Machine-learning estimates for real and hypothetical materials.

Q: What does ML-r2SCAN+rVV10 give for a film of cubic PbF2(110) on cubic GaAs(110), coincidence cell 3 (remark: this method failed a lab check)?
A: The ideal work of separation is 0.87 J/m².